{"compound": "In2BeO2S2", "space_group": "F-43m", "method": "ML-r²SCAN", "electronic permittivity by r2SCAN": 5.54}
{"compound": "Be8Ra2Cs6O13", "space_group": "C2", "method": "ML-HSE06", "estimated band gap [eV]": 4.56}
{"compound": "NiIrU", "space_group": "Pnma", "system": "(101) slab", "method": "ML-BEEF-vdW, on RPBE's structures", "adsorption energy of H by BEEF-vdW [eV]": -0.47}
{"compound": "SrTe(100) on top of ferroelectric orthorhombic HfO2(100)", "method": "ML-r²SCAN+rVV10", "remark": "this method failed a lab check", "work of separation [J/m²]": 0.73}
{"compound": "Ga4SrO7", "space_group": "Pmn21", "method": "ML-HSE06", "estimated band gap [eV]": 4.51}
{"compound": "amorphous 31.8In2O3–19.7Ga2O3–25.8ZnO–22.7SnO2 (mol%)", "method": "ML-r²SCAN+rVV10", "remark": "a learned potential made the glass", "density [g/cm³]": 6.29}
{"compound": "PbNi3(PO4)3", "space_group": "P-1", "method": "ML-r²SCAN+U", "shear modulus [GPa]": 45.1}
{"compound": "TiZr2Hf2", "space_group": "Cmcm", "method": "ML-r²SCAN", "shear modulus [GPa]": 46.5}